Formula  Space group  Case  Theory  Remark  E_vac − E_VBM [eV]
LaCuMg2S4  Cmcm  (021) surface, from the bulk band edges  ML-hybrid DFT (HSE06)  -  5.89
Sr4In2BAuO10(0001) surface  P3  from the bulk band edges  ML-r²SCAN+rVV10  -  5.18
VAs2O7(1 0 0) surface  Fdd2  from the bulk band edges  ML-hybrid DFT (HSE06)  -  9.11
NaTaO3  Pnma  (010) surface, from the bulk band edges  ML-DFT (r2SCAN)  -  5.60
CdNiPuO6(1 0 0) surface  C2/c  from the bulk band edges  ML-hybrid DFT (HSE06)  -  7.24
K3NbO4(2 1 0) surface  Pnma  from the bulk band edges  ML-hybrid DFT (HSE06)  -  5.78
indium(III) oxide(0 0 1) surface  Pbcn  from the bulk band edges  ML-DFT (r2SCAN)  -  7.08
LiHgZn2BS5(1 -1 0) surface  P1  from the bulk band edges  ML-hybrid DFT (HSE06)  -  6.61
BiScWO6(0 0 1) surface  C2/c  from the bulk band edges  ML-hybrid DFT (HSE06)  -  5.54
LuS2  C2/m  (111) surface, from the bulk band edges  ML-r²SCAN+rVV10  -  5.68
ScGa3O6(0001) surface  R-3m  from the bulk band edges  ML-hybrid DFT (HSE06)  -  8.55
CaTi6O13  P-1  (100) surface, from the bulk band edges  ML-DFT (r2SCAN)  -  7.43
C18H15FO(1 0 0) surface  Pc  from the bulk band edges  ML-hybrid DFT (HSE06)  -  5.66
SnTe2O6(3 1 -1) surface  C2/m  from the bulk band edges  ML-r²SCAN+rVV10  -  6.93
Sr7In2S6F8(0 1 0) surface  C2/m  from the bulk band edges  ML-DFT (r2SCAN)  -  4.65
CsAlTe2(1 1 0) surface  I4/mcm  from the bulk band edges  ML-r²SCAN+rVV10  -  3.18
potassium sulphide(1 1 1) surface  Fm-3m  from the bulk band edges  ML-r²SCAN+rVV10  -  3.36
ScTa3N6(1 1 0) surface  F-43m  from the bulk band edges  ML-DFT (r2SCAN)  -  5.20
Sc3IrO6(0001) surface  R-3  from the bulk band edges  ML-hybrid DFT (HSE06)  -  5.45
NbIBr3  Immm  (010) surface, from the bulk band edges  ML-r²SCAN+rVV10  -  6.12
ordered Hg0.5Zn0.5Se(0 0 1) surface  P-4m2  from the bulk band edges  ML-hybrid DFT (HSE06)  -  5.59
yttrium pyrogermanate(0 1 0) surface  C2/m  from the bulk band edges  ML-DFT (r2SCAN)  -  6.09
C13H10N4O4(1 1 1) surface  P-1  from the bulk band edges  ML-hybrid DFT (HSE06)  -  6.28
RhAsS(1 0 0) surface  Pca2_1  from the bulk band edges  ML-DFT (r2SCAN)  -  5.77
PO(AsO4)  Pnma  (1 0 1) facet, from the bulk band edges  ML-hybrid DFT (HSE06)  -  10.03
BaTm2O4(0 0 1) surface  Pnma  from the bulk band edges  ML-hybrid DFT (HSE06)  4f levels left out  5.78
Cs2AgVS4(0 1 1) surface  Fddd  from the bulk band edges  ML-hybrid DFT (HSE06)  -  4.70
Sr2GdRuO6(1 1 -2) surface  Cc  from the bulk band edges  ML-hybrid DFT (HSE06)  -  6.34
BiScS3(0 1 0) surface  C2/c  from the bulk band edges  ML-hybrid DFT (HSE06)  -  6.15
Cs2ZrSb2(1 2 1) surface  Ibam  from the bulk band edges  ML-r²SCAN+rVV10  -  2.54
ordered ZnTe0.8Se0.2(10-10) surface  P3m1  from the bulk band edges  ML-hybrid DFT (HSE06)  -  5.50
Mg6Zn3GeSe2O9(1 0 0) surface  P2_1/c  from the bulk band edges  ML-DFT (r2SCAN)  -  5.39